* CaRuF6 [C2/m]: ML-DFT-r2SCAN valence-band hole effective mass 21.9 m₀
* alpha-cadmium chromate: ML-DFT-r2SCAN valence-band hole effective mass 1.88 m₀
* KCd4AsP2 [R-3m]: ML-r2SCAN+rVV10 valence-band hole effective mass 0.46 m₀
* Cd2Ni3TeO8 [P4_332]: ML-r2SCAN+U valence-band hole effective mass 7.1 m₀
* LiPr4AgO8 [Cmmm]: ML-DFT-r2SCAN valence-band hole effective mass 2.17 m₀
* tristrontium aluminate [R-3]: ML-DFT-r2SCAN valence-band hole effective mass 4.3 m₀
* Cs2PdBi4Se9 [C2]: ML-r2SCAN+rVV10 valence-band hole effective mass 1.28 m₀
* Ca24Mg7CdO32 [Fmmm]: ML-DFT-r2SCAN valence-band hole effective mass 2.09 m₀
* C14H14BrN3 [P-1]: ML-r2SCAN+rVV10 valence-band hole effective mass 8.4 m₀
* K3Ac(BH4)6 [P2_1/c]: ML-DFT-r2SCAN valence-band hole effective mass 6.2 m₀
* C9H11FN2O3 [P-1]: ML-r2SCAN+rVV10 valence-band hole effective mass 10.3 m₀
* Cs6AuI2Cl3 [C2/m]: ML-r2SCAN+rVV10 valence-band hole effective mass 6.3 m₀
* SrHfN2 [R-3m]: ML-DFT-r2SCAN valence-band hole effective mass 0.49 m₀
* C10H14Cl4CoN4 [C2/c]: ML-r2SCAN+rVV10 valence-band hole effective mass 19.0 m₀
* Ba4FeTaO8 [Pm]: ML-r2SCAN+U valence-band hole effective mass 11.9 m₀
* YAsBrN3O10 [P2_1]: ML-r2SCAN+rVV10 valence-band hole effective mass 9.7 m₀